Machine-learning estimates, not calculations

surrogate HSE06 run on diamond cubic Si, substitutional Ni impurity paired with the vanadium interstitial (remark: shallow levels aren't counted) finished: donor level (0/+) above Ev = 0.65 eV
ML-estimated HSE06 run on monoclinic ZrO2, F interstitial paired with the Zr self-interstitial (remark: shallow levels aren't counted) finished: double donor level (+/2+) above Ev = 3.62 eV
ML-HSE06 run on diamond (C), substitutional N impurity paired with a substitutional Si impurity (remark: shallow levels aren't counted) finished: acceptor ionization energy (-/0) = 4.3 eV
ML-HSE06 run on cuprite Cu2O, Ge-on-Cu substitution paired with a La-on-Cu substitution (remark: shallow levels aren't counted) finished: double donor level (+/2+) above Ev = 0.78 eV
ML-estimated HSE06 run on cubic BAs, Ba-on-B substitution paired with a Sr-on-B substitution (remark: shallow levels aren't counted) finished: double donor level (+/2+) above Ev = 0.36 eV
ML-estimated HSE06 run on β-Si3N4 (P63/m), C on N's site next to S on N's site (remark: shallow levels aren't counted) finished: double donor level (+/2+) above Ev = 0.73 eV
estimated HSE06 run on α-Al2O3 (R-3c, no. 167), Sn-on-Al substitution paired with a Sn-on-Al substitution (remark: shallow levels aren't counted) finished: transition level (0/2+) above Ev = 5.11 eV
ML-estimated HSE06 run on anatase (TiO2), Hf-on-Ti substitution paired with a P-on-Ti substitution (remark: shallow levels aren't counted) finished: transition level (-/+) above Ev = 3.62 eV
ML-predicted HSE06 run on monoclinic HfO2, La-on-Hf substitution paired with the vanadium interstitial (remark: shallow levels aren't counted) finished: triple donor level (2+/3+) above Ev = 0.13 eV
surrogate HSE06 run on low quartz (SiO2), vacancy on the Si sublattice paired with the Cu interstitial (remark: shallow levels aren't counted) finished: triple acceptor level (3-/2-) above Ev = 5.64 eV
ML-estimated HSE06 run on 2H-WS2 (P63/mmc, no. 194), F-on-S substitution paired with the Co interstitial (remark: shallow levels aren't counted) finished: double donor level (+/2+) above Ev = 0.14 eV
ML-estimated HSE06 run on zinc-blende ZnSe, Mo-on-Zn substitution paired with a vacancy on the Zn sublattice (remark: shallow levels aren't counted) finished: donor level (0/+) above Ev = 0.08 eV
ML-estimated HSE06 run on wurtzite ZnO (P63mc, no. 186), Ag-on-Zn substitution paired with a C-on-O substitution (remark: shallow levels aren't counted) finished: acceptor ionization energy (-/0) = 1.89 eV
ML-estimated HSE06 run on bixbyite In2O3 (Ia-3), N on O's site next to S on O's site (remark: shallow levels aren't counted) finished: transition level (+/3+) above Ev = 1.49 eV
ML-predicted HSE06 run on zinc-blende GaSb (F-43m, no. 216), Cl-on-Sb substitution paired with a Mo-on-Ga substitution (remark: shallow levels aren't counted) finished: acceptor ionization energy (-/0) = 0.67 eV
surrogate HSE06 run on HfZrO4 (Pc, no. 7), La-on-Zr substitution paired with the Fe interstitial, an ordered alloy (remark: shallow levels aren't counted) finished: double donor level (+/2+) above Ev = 1.99 eV